Estimated by a model fitted to DFT

formula & symmetry & system & method & remark & result \\
\hline
monoclinic HfO$_2$ & P2$_1$/c, monoclinic & La-Mn pair (La$_\text{Hf}$–Mn$_\text{Hf}$) & surrogate HSE & - & complex binding energy for La$_\text{Hf}$ (q = -1) + Mn$_\text{Hf}$ (q = -3) → (La$_\text{Hf}$–Mn$_\text{Hf}$) (q = -4) (positive if bound) -0.33 eV \\
4H-SiC & - & Au-Ti pair (Au$_\text{C}$–Ti$_\text{Si}$) & ML-HSE & shallow levels aren't counted & (2-/-) defect level below the bottom of the conduction band 0.6 eV \\
sapphire (Al$_2$O$_3$) & - & Be-Hf pair (Be$_\text{Al}$–Hf$_\text{Al}$) & estimated HSE & shallow levels aren't counted & (-/0) defect level below the bottom of the conduction band 0.9 eV \\
c-In$_2$O$_3$ & - & Sc-Sr pair (Sc$_\text{In}$–Sr$_\text{In}$) & ML-predicted HSE & - & complex binding energy for Sc$_\text{In}$ (q = 0) + Sr$_\text{In}$ (q = -1) → (Sc$_\text{In}$–Sr$_\text{In}$) (q = -1) (positive if bound) 0.09 eV \\
ordered ferroelectric HfZrO$_4$ & - & Cu$_\text{i}$ diffusion, charge state 0 & surrogate r²SCAN & - & migration barrier 1.23 eV \\